Approximate values: calculated results with some random noise added.

Property: conduction band offset (top layer relative to the bottom layer); system: a vertical In2Se3-oct/TiNBr heterostructure of monolayers; approximate r2SCAN+rVV10 with HSE06 band edges value: about -0.12 eV.
Checked the approximate r2SCAN+rVV10 with HSE06 band edges conduction band offset (top layer relative to the bottom layer) for a vertical MoTeS/SbI3 heterostructure of monolayers and got about -0.6 eV.
Checked the approximate r2SCAN+rVV10 with HSE06 band edges conduction band offset (top layer relative to the bottom layer) for a vertical Mo0.75W0.25S2/WS2 heterostructure of monolayers and got -0.01 eV.
For the conduction band offset (top layer relative to the bottom layer) of a vertical InSe/WTeSe heterostructure of monolayers, approximate r2SCAN+rVV10 with HSE06 band edges yields about -0.46 eV.
For a vertical MoTe2/MoSeTe heterostructure of monolayers, the approximate r2SCAN+rVV10 with HSE06 band edges conduction band offset (top layer relative to the bottom layer) is about -0.6 eV.
For BN on GaS, the approximate r2SCAN+rVV10 with HSE06 band edges conduction band offset (top layer relative to the bottom layer) is about 2.8 eV.
Here the conduction band offset (top layer relative to the bottom layer) for a vertical PbO/LaOBr heterostructure of monolayers is given by approximate r2SCAN+rVV10 with HSE06 band edges as about 0.21 eV.
Based on approximate r2SCAN+rVV10 with HSE06 band edges, the conduction band offset (top layer relative to the bottom layer) for BiClTe on MgPSe3 is estimated at about -1.02 eV.
Evaluating the conduction band offset (top layer relative to the bottom layer) for a vertical MoS2/ZrS3 heterostructure of monolayers with approximate r2SCAN+rVV10 with HSE06 band edges gives about 0.87 eV.
Based on approximate r2SCAN+rVV10 with HSE06 band edges, the conduction band offset (top layer relative to the bottom layer) for a vertical MoTe2/InSe heterostructure of monolayers is estimated at about 0.4 eV.
Evaluating the conduction band offset (top layer relative to the bottom layer) for a vertical InOCl/InSe heterostructure of monolayers with approximate r2SCAN+rVV10 with HSE06 band edges gives -0.54 eV.
If you need the conduction band offset (top layer relative to the bottom layer) for antimonene on BiOBr (remark: unreliable, as it has next to no gap), approximate r2SCAN+rVV10 with HSE06 band edges gives 1.71 eV.
